| Compound | Symmetry | Method | Atomisation energy per atom [eV atom⁻¹] |
|---|---|---|---|
| GaNbPd2 | P4/nmm | ML-r2SCAN | 4.84 |
| W4Th3N12 | R3 | ML-r2SCAN | 6.73 |
| Hf16H16Cl2GaBrO3 | P-1 | ML-r2SCAN+rVV10 | 5.12 |
| Y2Si9Sb8Se17 | Cmmm | ML-r2SCAN+rVV10 | 3.84 |
| RuY6Sb2 | P42/mcm | ML-r2SCAN+rVV10 | 5.03 |
| Al3Ru4Pd | I4/mmm | ML-r2SCAN | 5.51 |
| InSbS4 | P2/m | ML-r2SCAN | 3.23 |
| WSc3O | C2/m | ML-r2SCAN | 5.84 |
| Mn2Ta7Nd28N38 | Pm | ML-r2SCAN | 6.34 |
| Sn2PtRuTi2 | I-42d | ML-r2SCAN | 5.33 |
| Re4Mg3Si6 | P-3m1 | ML-r2SCAN | 5.18 |
| Li2In4Se7 | R-3m | ML-r2SCAN+rVV10 | 3.37 |
| VGeSb | P4/nmm | ML-r2SCAN | 3.85 |
| Sc3Rh2Zn | P4/mmm | ML-r2SCAN | 4.94 |
| Pa3YTe2 | C2/m | ML-r2SCAN+rVV10 | 5.67 |
| Ag2IrH5 | P1 | ML-r2SCAN | 3.04 |